Estimated by a model fitted to DFT

Compound & Case & Method & Binding energy in the neutral charge state [eV] \\
\hline
hexagonal La2O3 & C_O-C_O complex & surrogate HSE06 & 3.75 \\